Properties predicted by machine learning for materials that may not exist (not simulated directly):

crystal  method  remark  electron barrier from the first layer into the second [eV]
β-Ga₁.₂₅Al₀.₇₅O₃–β-Y₂O₃ heterointerface on a (010) β-Al₀.₅In₀.₅GaO₃ substrate  an ML model of a dielectric-dependent hybrid + SOC  this method failed a lab check  1.16
PbZr0.75Sn0.25O3/BaZrO3 on K0.5Ag0.5NbO3(001)  an ML model of a dielectric-dependent hybrid + SOC  this method failed a lab check  1.02